Estimated by a model fitted to DFT

According to ML-r²SCAN+rVV10, TiAl3 (001) [I4/mmm]/TlBiS2 (10-14) [R-3m] (remark: this method failed a lab check: work of separation) has an ideal work of separation of 2.1 J m⁻².

At the ML-r²SCAN+rVV10 level, NbN (10-10) [P-6m2]/PrMg (110) [Pm-3m] shows an ideal work of separation of 2.6 J m⁻².

According to ML-r²SCAN+rVV10, I4/m Nb5Te4(110) on Fm-3m NaCl(100) (remark: this method failed a lab check: work of separation) has an ideal work of separation of 0.2 J m⁻².

At the ML-r²SCAN+rVV10 level, HfTe5 (010) [Cmcm]/TiSi2 (021) [Cmcm] shows an ideal work of separation of 0.6 J m⁻².

At the ML-r²SCAN+rVV10 level, Mo5Si3 (101) [I4/mcm]/TaSb2 (10-1) [C2/m] shows an ideal work of separation of 2.4 J m⁻².

At the ML-r²SCAN+rVV10 level, BaCu4S3 (011) [Cmcm]/BaTiO3 (210) [P4mm] shows an ideal work of separation of 1.1 J m⁻².

At the ML-r²SCAN+rVV10 level, Fm-3m Pt(110) on R-3 CaSnO3(10-14) (remark: this method failed a lab check: work of separation) shows an ideal work of separation of 1.8 J m⁻².

At the ML-r²SCAN+rVV10 level, Pm-3m VTc(111) on P63/mmc K3P(0001) (remark: this method failed a lab check: work of separation) shows an ideal work of separation of 0.9 J m⁻².